All values below are estimates from a machine-learned model of what the named method would give, not calculations or measurements. Some random noise has been added.

Within the ML-predicted r2SCAN approximation, the relaxed separation energy per unit area for AgMg(110) on ZnTiO3(0001) (ilmenite structure) with N at an areal density of 6.8 nm^-2 where the two meet (remark: not checked against measurements) takes the value 0.81 J/m2.
We report the ML-predicted HSE06 cluster binding energy (isolated neutral vacancy and dopants minus the neutral cluster) for the Ge2In2V cluster in Si as about 4.5 eV.
This section concerns the Cu(001)/rock salt-type VN(110) stack with Zr at an areal density of 10.6 nm^-2 between the layers (remark: not checked against measurements), whose relaxed work of adhesion in ML-predicted r2SCAN is 3.5 J/m².
Entry for an extra W atom between lattice sites bound to a vacancy whose nearest neighbours include four P in silicon: ML-predicted HSE06 trapping energy (energy released when the neutral cluster binds one more neutral interstitial) = 1.6 eV.
The entry for the TiSi2/Ge(111) interface with substitutional B on the Ge site (remark: an idealized interface) records the ML-predicted r2SCAN interfacial segregation energy (energy at the preferred interface site, taking the semiconductor interior as zero) as -1.1 eV.
For the C_P substitutional defect next to substitutional Na on the In site in InP, the ML-predicted HSE06 binding energy (separated minus paired, all defects neutral) is 0.16 eV.
Estimated segregation energy (dopant energy at the best interface site minus that inside the semiconductor) for the Cr/Si(111) interface with Sn on a host lattice site (remark: an idealized interface) (ML-predicted r2SCAN): about -0.29 eV.
What does ML-predicted r2SCAN give for the bulk-to-interface transfer energy (dopant energy at the best interface site minus that in the semiconductor) of the Lu/Si(001) heterointerface hosting the Co interstitial (remark: an idealized interface)? -2.2 eV.
In the case of a vacancy whose nearest neighbours include one Mg and three Be in Ge, the full dissociation energy (cost of separating the cluster into a vacancy and individual dopants, all neutral) from ML-predicted HSE06 is 2.8 eV.
